Machine-learning estimates, not calculations

## Ir(001) on W2C(101) (ζ-Fe2N structure)
ML-predicted r2SCAN+rVV10 results
remark: this method has passed no lab check, and failed one on pairs that react
work of separation: 5.38 J/m²

## Pmmn TaNi3(100) on I41/amd YVO4(110)
ML-predicted r2SCAN+rVV10 results
remark: this method failed a lab check: work of separation
work of separation: 1.55 J/m²

## P-3m1 SrMg2N2(0001) on R3m Sb2TeSe2(0001)
ML-predicted r2SCAN+rVV10 results
work of separation: 0.48 J/m²

## iridium(100)/Pd$_7$Se$_4$(100) interface
ML-predicted r2SCAN+rVV10 results
work of separation: 3.48 J/m²